YNi3 contact to AlGaAs2(001) by ML-r2SCAN with HSE06 band edges (remark: this method failed a lab check) => Schottky barrier to the conduction band 0.55 eV
CuAl on AlGaN2(000-1) by ML-r2SCAN with HSE06 band edges (remark: this method failed a lab check) => Schottky barrier to the conduction band 1.84 eV
ZrOs2 contact to Cd2SeTe(001) by ML-r2SCAN with HSE06 band edges (remark: this method failed a lab check) => Schottky barrier to the conduction band 0.02 eV
NbH2 contact to InAlP2(110) by ML-r2SCAN with HSE06 band edges (remark: this method failed a lab check) => Schottky barrier to the conduction band 0.93 eV
VIr contact to Ga2AsSb(001) by ML-r2SCAN with HSE06 band edges (remark: this method failed a lab check) => Schottky barrier to the conduction band 0.15 eV
IrO2 on diamond(110) by ML-r2SCAN with HSE06 band edges (remark: this method failed a lab check) => Schottky barrier to the conduction band 3.83 eV
TaB contact to β-Ga2O3(-201) by ML-r2SCAN with HSE06 band edges (remark: this method failed a lab check) => Schottky barrier to the conduction band -0.11 eV
W5Si3 contact to InGaAs2(001) by ML-r2SCAN with HSE06 band edges (remark: this method failed a lab check) => Schottky barrier to the conduction band -0.03 eV